Estimates, from a fitted model

Columns: ML-estimated electron work function [eV]; ML-estimated thermal conductivity κ [W/(cm K)]
SbSnCl (P63mc) | 4.74 0.0246
Pr3OsBi5 | 3.87 0.054
Ga2Si | 4.36 0.372
Mn(BiS2)2 | 4.72 0.0103
EuI4 | 4.81 0.0073
Nd0.6Nb0.4B6 | 3.45 0.50
CoCl | 4.90 0.0385
CdGe2S3 | 5.07 0.0104
BiAsTeSe2 | 5.23 0.0067
AgTe2 | 5.00 0.066
rhombohedral TeCoO2 (R-3m) | 4.88 0.349
La0.95Nd0.05B6.2 | 2.80 0.95
yttrium(III) selenide | 4.27 0.0259
LaB6.05Ga0.04 | 2.93 1.00
orthorhombic P0.9958S0.0042 (Cmce) | 4.17 0.270
CrAsSe4 | 4.97 0.0211
NaCa3O | 2.85 0.333
CaFe6 | 3.50 0.216
Er0.15Tb0.85 | 3.03 0.074
Ca17Al6 | 2.88 0.053
rhombohedral CuBSN (R3m) | 5.16 0.078
Sr0.89Mg0.11Al6 | 3.56 0.245
ScRuP | 3.99 0.179
Gd2Cr | 3.16 0.0304
Sr2Ni4Au | 3.04 0.153
Cr2O6S | 5.89 0.073
monoclinic V2SiSe4 (P2_1/c) | 4.83 0.0205
La0.92Sr0.08MnO3 | 4.35 0.070
Zn2S | 4.95 0.0291
Eu4Al6Mo4O23 | 4.28 0.0345
TlBi0.27Sb0.73Te2 (R-3m) | 4.76 0.0076
YSn0.18B5.82 | 4.99 0.374